Neural-network predictions (not simulated directly):

Ni<sub>2</sub>Cu<sub>25</sub>Al<sub>3</sub>Mn (space group No. 225) | ML-r2SCAN | ε″ (interband, 1 eV) 30
Ag<sub>5</sub>OS<sub>6</sub> (space group No. 12) | ML-r2SCAN | ε″ (interband, 1 eV) 18
Co<sub>12</sub>InMg (space group No. 14) | ML-r2SCAN | ε″ (interband, 1 eV) 42
Sr4Ni (space group Cmce) | ML-r2SCAN | ε″ (interband, 1 eV) 28
Ca<sub>3</sub>SrBa<sub>2</sub> (space group No. 69) | ML-r2SCAN | ε″ (interband, 1 eV) 25
TmCo6Si6 (space group P6/mmm) | ML-r2SCAN | ε″ (interband, 1 eV) 29
Sn<sub>3</sub>RhNi<sub>2</sub>Ca<sub>3</sub> (space group No. 189) | ML-r2SCAN | ε″ (interband, 1 eV) 27
Cu<sub>2</sub>TiY<sub>3</sub> (space group No. 99) | ML-r2SCAN | ε″ (interband, 1 eV) 35
Pd<sub>3</sub>IrY<sub>2</sub>Ge<sub>4</sub> (space group No. 115) | ML-r2SCAN | ε″ (interband, 1 eV) 30
Ga<sub>2</sub>PdPt (space group No. 59) | ML-r2SCAN | ε″ (interband, 1 eV) 23
AuSn<sub>6</sub>NiZn<sub>6</sub>Mn<sub>10</sub> (space group No. 6) | ML-r2SCAN | ε″ (interband, 1 eV) 38
Sc2RuZn (space group Fm-3m) | ML-r2SCAN | ε″ (interband, 1 eV) 25